Surrogate-model predictions for real and hypothetical materials (not first-principles results)

Formula	Space group	Case	Method	Remark	Transition level above valence band (+1/0) [eV]
In4TiO8 (indium titanium oxide)	C2/m	O interstitial	ML-r²SCAN with HSE06 band edges	further charges may be stable	1.36
In3CrS6 (indium chromium sulfide)	R3	Cr interstitial	ML-hybrid DFT (HSE06)	further charges may be stable	1.94
ordered In0.5Ga0.5N	Pmc2_1	O substitutional on N	ML-hybrid DFT (HSE06)	further charges may be stable	1.58
MgCd2S3	Cmc21	Fe on Mg's site	ML-r²SCAN+rVV10 with HSE06 band edges	further charges may be stable	1.39
Na3Ag3As2 (sodium silver arsenide)	R-3m	missing As atom	ML-hybrid DFT (HSE06)	further charges may be stable	0.97
ordered Hf0.5Ti0.5O2	Cmmm	missing Hf atom	ML-hybrid DFT (HSE06)	further charges may be stable	0.90
NbIn31GeP34	P-43m	In on P's site	ML-r²SCAN+rVV10 with HSE06 band edges	further charges may be stable	0.63
ordered MgTe0.8S0.2	Immm	Te interstitial	ML-hybrid DFT (HSE06)	further charges may be stable	0.20
ordered Hf0.5Zr0.5O2	P-1	missing O atom	ML-hybrid DFT (HSE06)	further charges may be stable	4.13
MgBe3Se4 (magnesium beryllium selenide)	P-1	antisite Mg on the Se sublattice	ML-r²SCAN with HSE06 band edges	further charges may be stable	2.45
Ca2AsN3	Cmc2_1	antisite Ca on the N sublattice	ML-hybrid DFT (HSE06)	further charges may be stable	2.30
RhAsSe	P2_13	missing Se atom	ML-r²SCAN with HSE06 band edges	further charges may be stable	0.56